Machine-learning estimates, not calculations

Compound & System & Theory & Remark & E(3+/2+) - E_VBM [eV] \\
\hline
monoclinic hafnia & lutetium dopant on a hafnium site paired with a nitrogen dopant on an oxygen site (LuHf–NO) & ML-HSE & shallow levels aren't counted & 1.52 \\